Predictions of a model fitted to DFT for possibly hypothetical materials.

We ran ML-r2SCAN+rVV10 with HSE06 band edges on H in an interstitial position (H$_\text{i}$) in Cd$_{2}$ZnTe$_{2}$Se (Cmc2$_{1}$, no. 36) (in the growth that favours it most) (remark: further charges may be stable) and found that its E$_{form}$ (E$_{F}$ at midgap) is 1.88 eV.

When a cubic LiCl(100)/tetragonal AlGaAs$_{2}$(112) [zincblende (110)] heterostructure, lattice match 3 is calculated with ML-r2SCAN+rVV10 with HSE06 band edges, the hole barrier from LiCl into AlGaAs$_{2}$ is -3.70 eV.

We ran ML-HSE06 on a F-for-O substitution (F$_\text{O}$) in zircon-type hafnium orthosilicate (remark: further charges may be stable) and found that its charge-state transition level (1+/0) referenced to the VBM is 5.76 eV.

We ran ML-PBEsol on the (111) surface of La2ZnZrO6 (P21/c) and found that its surface energy γ is 1.08 J m⁻².

When Sc$_{3}$In$_{2}$Ga$_{8}$Fe$_{10}$Se$_{12}$ (C222$_{1}$, no. 20) is calculated with ML-HSE06, the estimated bandgap is 0.04 eV.

We ran ML-DD-RSH-CAM on Se vacancy in MgZnTeSe (R3m) (remark: further charges may be stable) and found that its charge-state transition level (0/1-) referenced to the VBM is 2.60 eV.

When Ni$_{0.42}$Nb$_{0.28}$Co$_{0.2}$Ta$_{0.1}$ metallic glass is calculated with ML-r2SCAN (remark: a learned potential made the glass), the ΔE$_{form}$ is -0.05 eV per atom.

We ran ML-r2SCAN with HSE06 band edges on a Rh$_{2}$P/H-terminated diamond(110) stack (remark: this method failed a lab check) and found that its E$_{c}$ − E$_{F}$ at the interface is 4.91 eV.

We ran an ML model of a dielectric-dependent hybrid with spin–orbit coupling on LaGaO3/AgTa0.5Nb0.5O3 on CaZrO3(001) (remark: this method failed a lab check) and found that its hole barrier from LaGaO$_{3}$ into AgTa$_{0.5}$Nb$_{0.5}$O$_{3}$ is -0.76 eV.

We ran ML-r2SCAN with HSE06's shift on a-Ge$_{0.04}$Si$_{0.56}$Se$_{0.4}$ (remark: a learned potential made the glass; this method failed a lab check) and found that its estimated optical band gap E$_{g}$ from the Tauc plot is 1.66 eV.

We ran ML-HSE06 on a (1 0 0)-oriented surface of K$_{2}$Mg$_{2}$TeO$_{6}$ (C2/m, no. 12) (from the bulk band edges) and found that its ionization energy is 3.99 eV.

We ran ML-HSE06 with spin–orbit coupling on the GaP/ZnSSe (Se content 81.25%) heterojunction, coherently strained to (001)-oriented GaP (remark: this method failed a lab check) and found that its electron barrier from GaP into ZnS$_{0.1875}$Se$_{0.8125}$ is -0.10 eV.